- potassium uranate (K₂UO₄) (I4/mmm), Nb-for-U substitution: ML-r2SCAN with HSE06 band edges (remark: further charges may be stable) transition level ε(1+/0) measured from the VBM 1.48 eV
- KGd₃O₂NBr₃ (P4mm), N-site vacancy: ML-r2SCAN with HSE06 band edges (remark: further charges may be stable) transition level ε(1+/0) measured from the VBM 3.29 eV
- SiS2 (I-42d), F on S's site: ML-DD-RSH-CAM (remark: further charges may be stable) transition level ε(1+/0) measured from the VBM 2.56 eV
- Rb₅Li₃Mo₄O₁₆ (P1), antisite Rb on the Li sublattice: ML-HSE06 (remark: further charges may be stable) transition level ε(1+/0) measured from the VBM 1.31 eV
- Zn₂SnSiN₄ (Pmn2₁), S-for-Si substitution: ML-r2SCAN with HSE06 band edges (remark: further charges may be stable) transition level ε(1+/0) measured from the VBM 1.96 eV
- rubidium tantalate (RbTaO₃) (C2/m), F-for-O substitution: ML-r2SCAN with HSE06 band edges (remark: further charges may be stable) transition level ε(1+/0) measured from the VBM 4.43 eV
- Na₂CdO₂ (P2₁/c), Pb-for-O substitution: ML-r2SCAN with HSE06 band edges (remark: further charges may be stable) transition level ε(1+/0) measured from the VBM 1.76 eV
- In₄AsP₃ (Amm2), S-for-P substitution: ML-DD-RSH-CAM (remark: further charges may be stable) transition level ε(1+/0) measured from the VBM 1.11 eV
- Na₃NpV₂S₆ (C2/m), F-for-S substitution: ML-r2SCAN+rVV10 with HSE06 band edges (remark: further charges may be stable) transition level ε(1+/0) measured from the VBM 1.16 eV
- Co2S3 (Ia-3), Cl on S's site: ML-HSE06 (remark: further charges may be stable) transition level ε(1+/0) measured from the VBM 0.87 eV
- Ca₂HfO₄ (I4/mmm), Ca self-interstitial: ML-HSE06 (remark: further charges may be stable) transition level ε(1+/0) measured from the VBM 4.95 eV
- TiNb3O6 (R-3), F on O's site: ML-DD-RSH-CAM (remark: further charges may be stable) transition level ε(1+/0) measured from the VBM 1.09 eV
- HgGa₂Si₆Se₂ (P-3m1), La-for-Hg substitution: ML-DD-RSH-CAM (remark: further charges may be stable) transition level ε(1+/0) measured from the VBM 1.24 eV
- BaMg₅As₄ (P-3m1), Eu-for-Ba substitution: ML-HSE06 (remark: further charges may be stable) transition level ε(1+/0) measured from the VBM 0.20 eV
- SrAl₂Fe₂O₇ (Cm), O self-interstitial: ML-HSE06 (remark: further charges may be stable) transition level ε(1+/0) measured from the VBM 0.94 eV
- Cs3KHf2O6 (P-1), Hf vacancy: ML-r2SCAN with HSE06 band edges (remark: further charges may be stable) transition level ε(1+/0) measured from the VBM 1.19 eV
- Sr2In2O5 (Ima2), Ca on Sr's site: ML-HSE06 (remark: further charges may be stable) transition level ε(1+/0) measured from the VBM 0.01 eV
- MgSnAs₂ (I-42d), Mg-site vacancy: ML-HSE06 (remark: further charges may be stable) transition level ε(1+/0) measured from the VBM 0.50 eV
- barium orthovanadate (Ba₃V₂O₈) (R-3m), F-for-O substitution: ML-HSE06 (remark: further charges may be stable) transition level ε(1+/0) measured from the VBM 3.53 eV
- ErCuW₂O₈ (P-1), Cr-for-Cu substitution: ML-r2SCAN with HSE06 band edges (remark: further charges may be stable; 4f levels left out) transition level ε(1+/0) measured from the VBM 1.70 eV
- CaGeSiO5 (C2/c), Zr on Ge's site: ML-HSE06 (remark: further charges may be stable) transition level ε(1+/0) measured from the VBM 0.82 eV
- AlSiP₃ (Pnma), Se-for-P substitution: ML-DD-RSH-CAM (remark: further charges may be stable) transition level ε(1+/0) measured from the VBM 0.77 eV
- normal spinel magnesium indium sulfide, Sn-for-In substitution: ML-DD-RSH-CAM (remark: further charges may be stable) transition level ε(1+/0) measured from the VBM 2.45 eV
- RbY₂TlGe₂O₉ (P1), N-for-O substitution: ML-HSE06 (remark: further charges may be stable) transition level ε(1+/0) measured from the VBM 1.55 eV
- cadmium selenide (CdSe) (F-43m), In-for-Cd substitution: ML-DD-RSH-CAM (remark: further charges may be stable) transition level ε(1+/0) measured from the VBM 2.02 eV
- Ca₄Sb₂O (I4/mmm), H-for-O substitution: ML-r2SCAN+rVV10 with HSE06 band edges (remark: further charges may be stable) transition level ε(1+/0) measured from the VBM 0.70 eV
- MgZn3O4 (Cm), N on O's site: ML-HSE06 (remark: further charges may be stable) transition level ε(1+/0) measured from the VBM 0.47 eV
- Cd₂TeSe (I-42d), Cd self-interstitial: ML-r2SCAN with HSE06 band edges (remark: further charges may be stable) transition level ε(1+/0) measured from the VBM 1.44 eV
- CuInSiS4 (I-4), F on S's site: ML-HSE06 (remark: further charges may be stable) transition level ε(1+/0) measured from the VBM 1.77 eV
- Si (Fd-3m), P on Si's site: ML-r2SCAN with HSE06 band edges (remark: further charges may be stable) transition level ε(1+/0) measured from the VBM 1.10 eV
- Sc₃Al₂BO₉ (P321), Ga-for-Al substitution: ML-HSE06 (remark: further charges may be stable) transition level ε(1+/0) measured from the VBM 0.54 eV
- Ge(SeO3)2 (Pa-3), interstitial H: ML-r2SCAN with HSE06 band edges (remark: further charges may be stable) transition level ε(1+/0) measured from the VBM 3.37 eV